Surrogate-model predictions

Formula & Space group & System & Method & Remark & Result \\
\hline
ZnTe & - & Cu at an interstitial site paired with Si replacing Zn & ML-predicted hybrid DFT (HSE06) & shallow levels aren't counted & (+/-) CTL above the VBM 1.82 eV \\
wurtzite AlN & P63mc & interstitial Al next to interstitial Fe & estimated hybrid DFT (HSE06) & shallow levels aren't counted & (2+/+) CTL above the VBM 3.47 eV \\
rutile (TiO2) & - & Se replacing O paired with C replacing Ti & ML-predicted hybrid DFT (HSE06) & shallow levels aren't counted & (2+/0) CTL above the VBM 1.36 eV \\
Si & - & substitutional In impurity paired with a substitutional Ag impurity & ML-estimated hybrid DFT (HSE06) & shallow levels aren't counted & (+/0) CTL above the VBM 0.17 eV \\
alpha-SnO & P4/nmm, #129 & Si replacing Sn paired with P replacing Sn & estimated hybrid DFT (HSE06) & shallow levels aren't counted & (+/-) CTL above the VBM 0.55 eV \\
monoclinic Ga2O3 & - & Si replacing O paired with Be replacing Ga & ML-estimated hybrid DFT (HSE06) & shallow levels aren't counted & (+/-) CTL above the VBM 3.18 eV \\
monoclinic HfO2 & P21/c & I on O's site next to Ti on Hf's site & surrogate hybrid DFT (HSE06) & shallow levels aren't counted & (0/-) CTL above the VBM 4.94 eV \\
cubic CaF2 & - & Ta replacing Ca paired with Ga replacing F & ML-estimated hybrid DFT (HSE06) & shallow levels aren't counted & (2+/+) CTL above the VBM 5.23 eV \\
GaP & - & Y replacing Ga paired with Ta replacing Ga & ML-hybrid DFT (HSE06) & shallow levels aren't counted & (+/0) CTL above the VBM 1.31 eV \\
A-La2O3 & - & Cu at an interstitial site paired with N replacing O & estimated hybrid DFT (HSE06) & shallow levels aren't counted & (2+/+) CTL above the VBM 1.92 eV \\
ceria (CeO2) & Fm-3m & Cu on Ce's site next to Sn on Ce's site & ML-hybrid DFT (HSE06) & shallow levels aren't counted & (+/0) CTL above the VBM 0.67 eV \\
cuprite (Cu2O) & - & Mn at an interstitial site paired with Sb replacing Cu & surrogate hybrid DFT (HSE06) & shallow levels aren't counted & (+/0) CTL above the VBM 1.61 eV \\